Output of a DFT surrogate (not simulated directly)

## SrCaZr2O6 (Imm2), (100) surface
ML-RPBE results
*CO adsorption energy ΔE from RPBE: -0.53 eV

## amorphous Si82Mg10Al8 oxide
ML-DFT (r2SCAN) results
remark: a learned potential made the glass
estimated gap with tail states: 4.77 eV

## cryolite-type ScNa₃F₆, (101) surface plane
ML-DFT (r2SCAN) results
ionization potential: 8.04 eV

## Y4As5W3O3 (P6/mmm)
ML-hybrid DFT (HSE06) results
estimated band gap E_g: 0.00 eV

## Pd₂CaBa₃ (C2/m)
ML-DFT (r2SCAN) results
estimated band gap E_g: 0.00 eV

## Zn₁₇YLi (P4bm), V_Zn×, at the Zn-rich extreme
ML-DFT (r2SCAN) results
defect formation energy: 0.36 eV

## glassy GeSbTe (atomic ratio Ge:Sb:Te = 14:15:71)
an ML model of a learned potential results
mass per unit volume: 5.71 g cm⁻³

## BeInRhO4 (P4122)
ML-DFT (r2SCAN) results
incompressibility: 187 GPa

## Cu8Ga7IrO16 (Pn-3m)
ML-r2SCAN+U results
incompressibility: 168 GPa

## Sr4FeSbO8 (Cmmm), (010) surface
ML-DFT (r2SCAN) results
γ_surf: 0.78 J m⁻²

## Yb3Ge5 on ZnS(110)
ML-DFT (r2SCAN) results
interfacial energy: -0.47 J m⁻²

## α-Cr, dilute Ba solute
ML-DFT (r2SCAN) results
dissolution energy from the elemental solute: 6.54 eV

## Ba₃GeO₄ (P4̄)
ML-DFT (r2SCAN) results
electron band mass: 1.33 m_0

## amorphous Hf68As19Sn13 oxide
ML-r2SCAN+rVV10 results
remark: a learned potential made the glass
density (d): 7.99 g cm⁻³

## Cd3(CO3)2 (R-3c)
ML-DFT (r2SCAN) results
high-frequency dielectric constant ε_∞ (r2SCAN): 3.51

## Fmmm Rb2P3(001) on Pnma LaAsTe(100), fit 2
ML-r2SCAN+rVV10 results
remark: this method failed a lab check
interfacial work of separation: 0.67 J m⁻²

## OsGe (P2₁3), (100) surface plane
ML-DFT (r2SCAN) results
γ_surf: 1.85 J m⁻²

## amorphous Ge61Lu25Si14 oxide
ML-r2SCAN+rVV10 results
remark: a learned potential made the glass
modulus of elasticity: 71 GPa

## CdTlRbTe₃ (Cc)
ML-r2SCAN+rVV10 results
shear elastic modulus: 8.2 GPa

## VNi₂Ga deposited on Cd₂SeTe(110)
ML-r2SCAN with HSE06 band edges results
remark: this method failed a lab check
Schottky barrier height for electrons: -0.26 eV

## Al₃Mo₄V₂C₃ (C2/c), (100) surface plane
ML-RPBE results
*CO adsorption energy ΔE from RPBE: -1.61 eV

## LaIrGe3 (I4mm), neutral Ge vacancy, Ge-rich
ML-DFT (r2SCAN) results
defect formation energy: 1.60 eV

## AlAsSb (25% Sb)/In₀.₃₁₂₅Al₀.₃₁₂₅Ga₀.₃₇₅P interface on ZnTe(110)
ML-HSE06 + spin-orbit coupling results
remark: this method failed a lab check
E_v(AlAs₀.₇₅Sb₀.₂₅) - E_v(In₀.₃₁₂₅Al₀.₃₁₂₅Ga₀.₃₇₅P): 0.17 eV

## BaS(100)/Mg(0001) junction
ML-r2SCAN+rVV10 results
remark: this method failed a lab check
interfacial work of separation: 0.54 J m⁻²